ML-r²SCAN gives Dy3Se2P in Immm, orthorhombic a bulk resistivity at room temperature of 21.9 uOhm cm.

ML-r²SCAN gives Hf5ZrC4 in C2/m a bulk resistivity at room temperature of 61 uOhm cm.

ML-r²SCAN predicts that ReTb2C2 in Pnma, orthorhombic has a bulk resistivity at room temperature of 56 uOhm cm.

ML-r²SCAN predicts that PtTiAu2 in Fm-3m, cubic has a bulk resistivity at room temperature of 43.7 uOhm cm.

ML-r²SCAN predicts that ScZnSn2 in P4/nmm has a bulk resistivity at room temperature of 29.0 uOhm cm.

ML-r²SCAN gives W13Mo3 in Amm2 a bulk resistivity at room temperature of 5.6 uOhm cm.

ML-GGA-PBEsol predicts that WIrP in Ia-3d has a bulk resistivity at room temperature of 71 uOhm cm.

ML-PBEsol+SOC predicts that CuNbGe in I4/mmm, tetragonal has a bulk resistivity at room temperature of 20.3 uOhm cm.

ML-r²SCAN predicts that Ag4FeCo2 in Fd-3m, cubic has a bulk resistivity at room temperature of 6.8 uOhm cm.

ML-GGA-PBEsol gives La5B2Ir2Os2 in Cm, monoclinic a bulk resistivity at room temperature of 106 uOhm cm.

ML-r²SCAN predicts that Zr2Sr in Fd-3m, cubic has a bulk resistivity at room temperature of 87 uOhm cm.

ML-r²SCAN gives Ru6Co16Al9S in P1, triclinic a bulk resistivity at room temperature of 53 uOhm cm.

ML-r²SCAN gives PtNb15C8 in Cm, monoclinic a bulk resistivity at room temperature of 79 uOhm cm.

ML-GGA-PBEsol predicts that PdAg4Al9Mn2 in I-4m2, tetragonal has a bulk resistivity at room temperature of 23.8 uOhm cm.

ML-r²SCAN predicts that Zr5Si3 in P63/mcm has a bulk resistivity at room temperature of 40.1 uOhm cm.

ML-GGA-PBEsol gives Sn2Rh in I4/mcm, tetragonal a bulk resistivity at room temperature of 18.2 uOhm cm.

ML-GGA-PBEsol predicts that Hf9FeCo4Si12Ni15 in P222_1, orthorhombic has a bulk resistivity at room temperature of 71 uOhm cm.

ML-r²SCAN predicts that Sc2CN in P4/mmm, tetragonal has a bulk resistivity at room temperature of 17.0 uOhm cm.

ML-r²SCAN predicts that LaSn2Bi in Cmcm has a bulk resistivity at room temperature of 41.6 uOhm cm.

ML-GGA-PBEsol predicts that ScFe2Ge in P63/mmc has a bulk resistivity at room temperature of 58 uOhm cm.

ML-r²SCAN predicts that Ga2Hg2Nb6C3 in I4/m, tetragonal has a bulk resistivity at room temperature of 46.2 uOhm cm.

ML-PBEsol+SOC gives LiAl6Tl3Si27 in R3m a bulk resistivity at room temperature of 58 uOhm cm.

ML-r²SCAN gives AuZr4C2 in Cmcm, orthorhombic a bulk resistivity at room temperature of 50 uOhm cm.

ML-r²SCAN predicts that ZrHf2Ge in R-3m, rhombohedral has a bulk resistivity at room temperature of 57 uOhm cm.

ML-r²SCAN gives Ti3ScN5 in Cmcm, orthorhombic a bulk resistivity at room temperature of 60 uOhm cm.

ML-GGA-PBEsol gives FeB2 in Pmmn, orthorhombic a bulk resistivity at room temperature of 40.8 uOhm cm.

ML-r²SCAN gives CoZr12HfSe4 in P-62m, hexagonal a bulk resistivity at room temperature of 88 uOhm cm.

ML-GGA-PBEsol gives In3P2S in Pmmn, orthorhombic a bulk resistivity at room temperature of 23.6 uOhm cm.

ML-r²SCAN gives Ni3GeSi5 in P3m1 a bulk resistivity at room temperature of 11.7 uOhm cm.

ML-r²SCAN gives Eu2Mg3Co2Ge9Ir6 in Pnma, orthorhombic a bulk resistivity at room temperature of 64 uOhm cm.

ML-r²SCAN gives SnNi2CaAs in I4mm, tetragonal a bulk resistivity at room temperature of 27.0 uOhm cm.

ML-r²SCAN gives ZnLa in Pm-3m, cubic a bulk resistivity at room temperature of 60 uOhm cm.